| formula | theory | interface distance d_int [angstrom] |
|---|---|---|
| Ir (111)/Al-terminated V2AlC (0001) stack | ML-r2SCAN+rVV10 | 2.10 |
| Au (001)/TiC (110) stack | ML-r2SCAN+rVV10 | 1.95 |
| Sr (001)/B-terminated ReB2 (0001) stack | ML-r2SCAN+rVV10 | 2.30 |
| RuAl(110) on RuO2(100) (rutile structure) | ML-r2SCAN+rVV10 | 1.22 |